Surrogate-model predictions for real and hypothetical materials (not calculations).

[ML-r2SCAN] Th3C2As (P63/mmc), (0001) surface: surface energy σ = 1.27 J m-2
[ML-r²SCAN+rVV10] SiSe2 (R3), (11-20) surface: surface energy σ = 0.32 J m-2
[ML-r²SCAN+rVV10] (010) Si3Sn2Ge3O16 surface (Cm, monoclinic): surface energy σ = 1.56 J m-2
[ML-r2SCAN] (11-20) Mg3Se2O surface (P63/mmc, hexagonal): surface energy σ = 0.73 J m-2